Machine-learning estimates, not calculations

Formula & Functional & Work per unit area to separate the interface into two free surfaces [J m⁻²] \\
\hline
tetragonal CrO2(110)/trigonal HfTe2(0001) & estimated r2SCAN+rVV10 & 0.7 \\
cubic YZn(111)/cubic HfB12(111) & estimated r2SCAN+rVV10 & 4.38 \\